Machine-learning estimates for possibly hypothetical materials

crystal	space group	case	functional	remark	result
ZrSi2RuPt	Pmm2	-	ML-r2SCAN	-	intrinsic resistivity at 300 K 36.2 micro-ohm cm
CsZnBP<sub>2</sub>O<sub>8</sub>	P-1	point defect Li<sub>Zn</sub>	ML-r2SCAN with HSE06 band edges	further charges may be stable	charge-state transition level (0/−) referenced to the VBM 2.05 eV
SrMg<sub>4</sub>Sn<sub>2</sub>	P4<sub>2</sub>/mnm	-	ML-PBEsol with spin–orbit coupling	-	intrinsic resistivity at 300 K 41.7 micro-ohm cm
GaGe<sub>2</sub>Ir<sub>2</sub>Ru	I-4m2	-	ML-r2SCAN	-	predicted band gap E<sub>g</sub> 0.00 eV
Hf<sub>3</sub>V<sub>3</sub>Bi<sub>2</sub>(21-31) surface	R32	-	ML-r2SCAN	-	surface formation energy 1.39 J/m^2
Sr<sub>2</sub>RhAuIn<sub>4</sub>	Amm2	-	ML-r2SCAN	-	elastic shear modulus 26.8 GPa
orthorhombic Ba<sub>5</sub>Sb<sub>4</sub>(100)/rhombohedral RbLuO<sub>2</sub>(0001) junction, fit 2	-	-	ML-r2SCAN+rVV10 with HSE06 band edges	-	valence band offset (film relative to the substrate) -0.07 eV
Sc<sub>3</sub>RuC<sub>4</sub> on top of H-terminated diamond(111)	-	-	ML-r2SCAN with HSE06 band edges	this method failed a lab check	φ<sub>Bn</sub> 4.55 eV
BiSbO<sub>3</sub>	P2<sub>1</sub>/c	-	ML-r2SCAN+U and HSE06	-	optical permittivity ε<sub>opt</sub> 5.00
SrLa<sub>2</sub>MnIn<sub>2</sub>N<sub>6</sub>(11-26) surface	R-3m	from the bulk band edges	ML-HSE06	-	VBM depth below vacuum 3.60 eV
Bi<sub>3</sub>Se<sub>4</sub>Br(201) surface	C2/m	-	ML-r2SCAN+rVV10	-	VBM depth below vacuum 5.98 eV
PbCu2ScN2Se2	P4mm	-	ML-HSE06	-	predicted band gap E<sub>g</sub> 0.00 eV
La<sub>3</sub>Ni/amorphous zirconia interface	-	-	ML-r2SCAN	a learned potential made the glass	work of separation W<sub>sep</sub> without relaxation 3.78 J/m^2
Dy2Si2O7	P-1	(001) surface	ML-r2SCAN	4f levels left out	VBM depth below vacuum 6.87 eV
CoNiAlSi<sub>2</sub>	P3m1	-	ML-r2SCAN	-	elastic shear modulus 95 GPa
Y<sub>3</sub>Mg<sub>3</sub>Rh<sub>2</sub>Ag	P-62m	-	ML-r2SCAN	-	predicted band gap E<sub>g</sub> 0.00 eV
Mg<sub>3</sub>Hg<sub>3</sub>Sb<sub>4</sub>As<sub>8</sub>	P1	-	ML-r2SCAN	-	heat of formation -0.19 eV atom⁻¹
Pt3Sn(111) on HfO2(110) (polar orthorhombic hafnia structure)	-	-	ML-r2SCAN+rVV10 with HSE06 band edges	-	φ<sub>Bn</sub> 3.27 eV
NbGa<sub>3</sub> on top of c-BN(110)	-	-	ML-r2SCAN	-	interfacial energy γ 3.74 J/m^2
tungsten(110) on a zinc blende-structured silicon carbide (110) substrate	-	-	ML-r2SCAN+rVV10	this method failed a lab check	work of separation W<sub>sep</sub> 4.24 J/m^2
ZnN<sub>4</sub>H<sub>8</sub>Te	P2<sub>1</sub>	-	ML-r2SCAN	-	average linear thermal expansion coefficient at 300 K 21.0 ppm/°C
amorphous (Al<sub>2</sub>O<sub>3</sub>)<sub>0.6</sub>(La<sub>2</sub>O<sub>3</sub>)<sub>0.35</sub>(Sc<sub>2</sub>O<sub>3</sub>)<sub>0.05</sub>	-	-	ML-r2SCAN	a learned potential made the glass	ΔE<sub>f</sub> -3.37 eV atom⁻¹
Zn<sub>2</sub>SiTe<sub>2</sub>S<sub>2</sub>	P2<sub>1</sub>/m	temp. 300 K	ML-r2SCAN+rVV10	-	κ<sub>L</sub> (isotopically pure) 4.6 W/mK
RaCdTe<sub>2</sub>	R-3m	-	ML-r2SCAN+rVV10	-	heat of formation -1.13 eV atom⁻¹
interface of lanthanum scandate with K<sub>x</sub>Na<sub>1−x</sub>SbO<sub>3</sub> (x = 0.5) (substrate: La<sub>0.5</sub>Bi<sub>0.5</sub>ScO<sub>3</sub>(001))	-	-	an ML model of a dielectric-dependent hybrid with spin–orbit coupling	this method failed a lab check	valence band offset (first layer relative to the second layer) 0.37 eV
BaSr<sub>4</sub>O<sub>5</sub>	P-4m2	temperature: 300	ML-r2SCAN	-	isotopically pure average lattice thermal conductivity at 300 K (r2SCAN, BTE) 4.7 W/mK
amorphous Si45P44B11 oxide	-	-	ML-r2SCAN with HSE06's shift	a learned potential made the glass; this method failed a lab check	predicted optical gap E<sub>opt</sub> from Tauc extrapolation 7.67 eV
ZrO	P63/mmc	O and Zr on each other's sites, charge: 0	ML-r2SCAN	-	swap energy ΔE<sub>swap</sub> for two nearby atoms 8.30 eV
Cu<sub>5</sub>RhPt<sub>6</sub>	P6/mmm	-	ML-r2SCAN	-	plasma energy 4.80 eV
Mn	P4<sub>1</sub>32	dilute solid solution of sulfur	ML-r2SCAN	-	heat of solution ΔH<sub>sol</sub> from the pure element -0.50 eV
Zr<sub>4</sub>PtGa(111) surface	I422	-	ML-r2SCAN	-	surface formation energy 1.84 J/m^2
BN	F-43m	N vacancy	ML-r2SCAN with HSE06 band edges	further charges may be stable	charge-state transition level (+/0) referenced to the VBM 4.00 eV